Rough figures, taken from calculations and perturbed at random

Crystal, Space group, System, Theory, Remark, Result
HfZrO4, Pc, "La on the Zr sublattice adjacent to the Y-on-Hf substitution, an ordered alloy", approximate HSE06, the host may rearrange around La_Zr–Y_Hf(+2); the host may rearrange around La_Zr(+2); the host may rearrange around Y_Hf(+1), equilibrium binding energy at the host's own trapped hole's level 0.66 eV
β-Ga2O3, -, N occupying one O site paired with substitutional Be on the Ga site at nearest-neighbour distance, approximate HSE06, Be_Ga–N_O(+1) is lower with its parts further apart, binding energy (positive if they attract) (Be_Ga(-1) + N_O(+2) → Be_Ga–N_O(+1)) 1.56 eV
zinc-blende InP, -, first-neighbour pair formed by the Mg_In substitutional defect and Cd on the In sublattice, approximate HSE06, the host may rearrange around Cd_In–Mg_In(0), binding energy (positive if they attract) (between neutral defects) 0.02 eV
zinc-blende CdTe, -, vacancy of Te next to a vacancy of Te, approximate HSE06, -, binding energy at E_F = the conduction band's bottom -0.07 eV